Surrogate-model predictions

formula & method & remark & work of separation [J/m²] \\
\hline
LuNiSb(110) on an AlP(110) substrate & ML-estimated r2SCAN+rVV10 & - & 1.49 \\
MoB(001) on a Ca4Bi2O(001) substrate & ML-estimated r2SCAN+rVV10 & this method failed a lab check: work of separation & 1.24 \\
β-W(100) on a Ta2C(0001) substrate & ML-estimated r2SCAN+rVV10 & - & 5.94 \\
TiGa3(101) on a SrMg(110) substrate & ML-estimated r2SCAN+rVV10 & - & 1.92 \\
Pb(111) on a Rb2PtCl6(111) substrate & ML-estimated r2SCAN+rVV10 & this method failed a lab check: work of separation & 0.43 \\
trigonal Pr2O3(0001) on an AgI(110) substrate & ML-estimated r2SCAN+rVV10 & - & 0.37 \\
P4/mmm PdHg(101) on P-3m1 Ho2O2Se(01-11) & ML-estimated r2SCAN+rVV10 & this method failed a lab check: work of separation & 0.84 \\
Ni3Ge(111) on a BiO2(100) substrate & ML-estimated r2SCAN+rVV10 & this method failed a lab check: work of separation & 1.09 \\
Au(110) on a DyH2(110) substrate & ML-estimated r2SCAN+rVV10 & - & 2.57 \\
Pn-3m SiC2N4(100) on Fm-3m BaS(100) & ML-estimated r2SCAN+rVV10 & - & 0.75 \\
SrCaSi(100) on a Ba5Ta4O15(0001) substrate & ML-estimated r2SCAN+rVV10 & - & 1.13 \\
cubic ZnS(110) on a RbNdO2(10-14) substrate & ML-estimated r2SCAN+rVV10 & - & 0.61 \\